Rough figures, taken from calculations and perturbed at random.

For Ga_Si at the a-Co0.50Si0.50/Si contact (plane 3, site 4, 4 Si neighbours, sample 3), the change in electron barrier height (ΔΦ_B,n) expected from approximate r2SCAN (VASP, relaxed) is 0.63 eV.
With the approximate r2SCAN (VASP, relaxed) functional, the change in electron barrier height (ΔΦ_B,n) for Sb_Si at the a-Ti0.50Si0.50/Si contact (plane 5, site 1, 4 Si neighbours, sample 14) works out to -0.79 eV.
With the approximate r2SCAN (VASP, unrelaxed, k points: 2) functional, the change in electron barrier height (ΔΦ_B,n) for P_Si at the a-Ti0.62(Si,Ge)0.38/Si0.5Ge0.5 contact (sample 2, plane 2, site 3, neighbors: 1 Ti, 2 Ge, 2 Si) works out to -0.23 eV.
Next is P_Si at the a-Zr0.50Si0.50/Si contact (plane 4, site 1, 4 Si neighbours, sample 3), where approximate r2SCAN (VASP, relaxed) puts the change in electron barrier height (ΔΦ_B,n) at -0.61 eV.
Here the change in electron barrier height (ΔΦ_B,n) for the S-doped a-Ti0.50(Si,Ge)0.50/Si0.5Ge0.5 contact (wide-cell sample 3, dopant on Ge site 5 in plane 4, with 1 Ge and 3 Si neighbors) is given by approximate r2SCAN (Ansatz, unrelaxed) as about -0.51 eV.
Note on Sn-doped a-Ti0.50(Si,Ge)0.50/Si0.5Ge0.5 contact sample 13 (dopant on Si site 1, plane 4, coordination: 2 Ge + 2 Si): change in electron barrier height (ΔΦ_B,n) with approximate r2SCAN (Ansatz, on VASP's structure, k points: 4, spin orbit: False) is about -0.08 eV.
Density functional theory with approximate r2SCAN (VASP, relaxed) puts the change in electron barrier height (ΔΦ_B,n) for the C-doped a-Ti0.50(Si,Ge)0.50/Si0.5Ge0.5 contact (wide-cell sample 9, dopant on Ge site 5 in plane 2, with 3 Ge and 1 Si neighbors) at about 0.02 eV.
For Sb_Si at the a-Zr0.50Si0.50/Si contact (plane 4, site 1, 4 Si neighbours, sample 2), the change in electron barrier height (ΔΦ_B,n) expected from approximate r2SCAN (VASP, relaxed) is -0.32 eV.
Property: change in electron barrier height (ΔΦ_B,n); system: P for Ge in the film (site 11, with 6 Ti and 2 Si as neighbours) at a contact of amorphous Ti0.50(Si,Ge)0.50 on Si0.5Ge0.5, sample 10; approximate r2SCAN (VASP, relaxed, k points: 4) value: -0.1 eV.
For substitutional P on Si site 1 (3 Ti and 2 Si neighbors) in the film of the amorphous Ti0.50Si0.50/Si contact (sample 7), the change in electron barrier height (ΔΦ_B,n) expected from approximate r2SCAN (VASP, relaxed, k points: 4) is 0.07 eV.
